About these data: all values are estimated by a machine-learned model of the named method and are neither calculated nor measured. Some random noise has been added.

In the ML-HSE06 description of Ta occupying one Si site as a nearest neighbour of Ag occupying one Ge site in SiGe, ordered as zinc blende (the real alloy is random), the binding energy (neutral pair relative to its separate neutral parts, positive if bound) is about 1.97 eV.
[ML-r2SCAN] The segregation energy for Sn on a host lattice site at the interface of ZrSi2 on SiGe(110) (remark: an idealized interface) is -0.8 eV.
What does ML-r2SCAN give for the interfacial dopant segregation energy of Ge at a site normally held by Si located at the Si(110)/Hf2Au boundary (remark: an idealized interface)? 0.00 eV.
When P on the Si sublattice in the interfacial region of Y/Si(111) (remark: an idealized interface) is treated with ML-r2SCAN, the interfacial segregation energy is -2.4 eV.
The table lists the ML-HSE06 pair binding strength (energy by which the neutral pair lies below its separate neutral constituents) for a pair of adjacent defects in GaAs comprising In substituting for Ga and the Cl_i defect as -0.3 eV.
Here the binding energy (drop in energy from two distant neutral defects to one neutral pair) for one Mg atom in place of a host Ge atom in the first coordination shell of Br substituting for Si in SiGe, ordered as zinc blende (the real alloy is random) is given by ML-HSE06 as about 2.8 eV.
